Estimates for ideal, clean interfaces

With estimated r2SCAN+rVV10, we obtain for orthorhombic Ta3S2 (010) deposited on hexagonal Cr2AlC (0001) a work of separation of 2.2 J/m².